Learned estimates of DFT results (not calculations)

[ML-DFT (r2SCAN)] Sr2Li4GeO8 in Cm: formation energy from the elements = -2.1 eV atom⁻¹
[ML-DFT (r2SCAN)] CaGa2GeN4 in P-1, (010)-oriented surface: specific surface energy = 1.4 J/m²
[ML-r2SCAN+rVV10] BaC2F10 in C2/c (remark: without LO-TO splitting): maximum zone-center phonon frequency (no LO-TO splitting) = 1278 cm^-1
[ML-DFT (r2SCAN)] Lu3YO6 in Ibca: direction-averaged phonon thermal conductivity of the isotopically pure crystal at 300 K from the Boltzmann transport equation with r2SCAN = 11 W m-1 K-1